# Estimates from a network trained on simulations (not simulated directly)

ML-r²SCAN run on tetragonal Ca4N5Tc (space group I4, no. 79) finished: average electron effective mass = 3.3 mₑ
ML-r2SCAN+rVV10 run on monoclinic Te4ThTlY(103) surface (space group P2/m, no. 10) finished: IP = 5.10 eV
ML-r²SCAN run on tetragonal Ge3HfNi4 (space group I4/mmm, no. 139) finished: bulk elastic modulus = 170 GPa
ML-r²SCAN run on monoclinic CuHfKSe3 (space group P2_1/m, no. 11) finished: static k value = 17.2
ML-r²SCAN run on monoclinic Rh2ScZr6 (space group C2/m, no. 12) finished: enthalpy of formation = -0.38 eV per atom
ML-r²SCAN run on trigonal Ge2ScSn2(10-11) surface (space group P-3m1, no. 164) finished: work function = 4.29 eV
ML-r²SCAN run on monoclinic FeMnMoP4Y (space group Cm, no. 8) finished: predicted band-gap energy = 0.00 eV
ML-r²SCAN run on crystalline W3AlN4 on amorphous Al2O3 with 7 O/nm² between them (remark: a learned potential made the glass; this method failed a lab check) finished: metal gate effective work function = 5.20 eV